Surrogate-model predictions.

* C₆H₁₄N₄ (space group P2₁/c), boron replacing carbon: ML-r2SCAN with HSE06 band edges (remark: further charges may be stable) ε(0/−) − E_v 2.29 eV
* ZnAl₂S₄ (zinc thioaluminate) (space group Fd3̄m), iron replacing zinc: ML-HSE06 (remark: further charges may be stable) ε(0/−) − E_v 2.85 eV
* RbBaSb (space group P63/mmc), Ba vacancy: ML-HSE06 (remark: further charges may be stable) ε(0/−) − E_v 0.09 eV
* BaGeSi3O9 (space group P-6c2), Al on Ge's site: ML-HSE06 (remark: further charges may be stable) ε(0/−) − E_v 0.81 eV
* NpCuS2 (space group Pnma), Np on Cu's site: ML-r2SCAN with HSE06 band edges (remark: further charges may be stable) ε(0/−) − E_v 1.71 eV
* lapieite (CuNiSbS₃), lutetium replacing antimony: ML-r2SCAN with HSE06 band edges (remark: further charges may be stable) ε(0/−) − E_v 1.11 eV
* BaPt2S3 (space group P41212), P on S's site: ML-HSE06 (remark: further charges may be stable) ε(0/−) − E_v 0.79 eV
* Li₂UF₈ (space group I4/mmm), lithium monovacancy: ML-r2SCAN with HSE06 band edges (remark: further charges may be stable) ε(0/−) − E_v 1.68 eV
* IrP₄ (space group P1̄), oxygen replacing phosphorus: ML-HSE06 (remark: further charges may be stable) ε(0/−) − E_v 1.22 eV
* Ba₂Rh(CO₃)₂F₃ (space group Pbcn), fluorine monovacancy: ML-r2SCAN with HSE06 band edges (remark: further charges may be stable) ε(0/−) − E_v 3.68 eV
* ordered In₀.₂Al₀.₈Sb (space group Imm2), magnesium replacing indium: ML-r2SCAN+rVV10 with HSE06 band edges (remark: further charges may be stable) ε(0/−) − E_v 0.02 eV
* Pb3(SeO3)2Cl2 (space group C2/c), Pb on Cl's site: ML-r2SCAN with HSE06 band edges (remark: further charges may be stable) ε(0/−) − E_v 2.65 eV
* Ag₂CdSiSe₂S₂ (space group C2), indium replacing cadmium: ML-HSE06 (remark: further charges may be stable) ε(0/−) − E_v 1.64 eV
* PtSiSb (space group Pbca), carbon replacing antimony: ML-HSE06 (remark: further charges may be stable) ε(0/−) − E_v 0.02 eV
* CuInNiO₄ (space group I4̄), oxygen monovacancy: ML-HSE06 (remark: further charges may be stable) ε(0/−) − E_v 1.22 eV
* SrGe₂P₂ (space group P4₂mc), carbon replacing phosphorus: ML-r2SCAN with HSE06 band edges (remark: further charges may be stable) ε(0/−) − E_v 0.12 eV
* AgGaGeS₄ (AGGS) (space group I4̄), nitrogen replacing sulfur: ML-HSE06 (remark: further charges may be stable) ε(0/−) − E_v 0.98 eV
* SbAsO3 (space group P21/c), interstitial H: ML-DD-RSH-CAM (remark: further charges may be stable) ε(0/−) − E_v 3.97 eV
* Ag2HfSe3 (space group C2/m), interstitial H: ML-r2SCAN with HSE06 band edges (remark: further charges may be stable) ε(0/−) − E_v 1.04 eV
* MgPt₃O₆ (space group Cmmm), chlorine replacing oxygen: ML-r2SCAN with HSE06 band edges (remark: further charges may be stable) ε(0/−) − E_v 0.96 eV
* MgSiAs₂ (magnesium silicon arsenide) (space group P4̄2c), arsenic-on-silicon antisite defect: ML-r2SCAN with HSE06 band edges (remark: further charges may be stable) ε(0/−) − E_v 1.35 eV
* TbCu2MoNO10 (space group C2/c), V on Cu's site: ML-r2SCAN with HSE06 band edges (remark: further charges may be stable; 4f levels left out) ε(0/−) − E_v 2.83 eV
* Ca₃CdTe₄ (space group P4̄m2), cadmium-on-tellurium antisite defect: ML-HSE06 (remark: further charges may be stable) ε(0/−) − E_v 2.50 eV
* Ga₂AlSbSe₃ (space group Cm), magnesium replacing selenium: ML-r2SCAN+rVV10 with HSE06 band edges (remark: further charges may be stable) ε(0/−) − E_v 0.82 eV
* PNLa₂ (space group Cmc2₁), lanthanum self-interstitial: ML-HSE06 (remark: further charges may be stable) ε(0/−) − E_v 1.25 eV
* IrSbS (space group Pbca), tellurium replacing sulfur: ML-r2SCAN with HSE06 band edges (remark: further charges may be stable) ε(0/−) − E_v 2.09 eV
* ScVO₂(SeO₃)₂ (space group P2₁/c), magnesium replacing scandium: ML-r2SCAN with HSE06 band edges (remark: further charges may be stable) ε(0/−) − E_v 1.10 eV
* La₂O₃ (lanthanum oxide) (space group Ia3̄), praseodymium replacing lanthanum: ML-HSE06 (remark: further charges may be stable; 4f levels left out) ε(0/−) − E_v 4.76 eV
* Tl₂HfSe₃ (space group P2₁/m), chromium replacing hafnium: ML-r2SCAN+rVV10 with HSE06 band edges (remark: further charges may be stable) ε(0/−) − E_v 0.14 eV
* BeO (space group P63mc), Li on Be's site: ML-HSE06 (remark: further charges may be stable) ε(0/−) − E_v 0.90 eV
* CuGa2AsSe2 (space group I-4m2), Cu on Ga's site: ML-r2SCAN+rVV10 with HSE06 band edges (remark: further charges may be stable) ε(0/−) − E_v 0.09 eV
* ZrO₂ (zirconia) (space group P2₁/c), niobium replacing zirconium: ML-HSE06 (remark: further charges may be stable) ε(0/−) − E_v 4.38 eV